Properties predicted by machine learning:

ML-r²SCAN + SOC gives NaHfSn3BrF10 [No. 51] a magnitude of the valence-band spin splitting of 0.00 meV.
ML-DFT (r2SCAN) gives intermetallic Ni2Cu3Zn3 [No. 47] a density of states at the Fermi level of 0.337 per eV per atom.